A fitted model's guesses for real and hypothetical materials.

Task: estimate the ML-r2SCAN+U result for tetragonal PdNiSr₂O₆ [P4/mmm].
Answer: reflectivity at 633 nm 39.1 %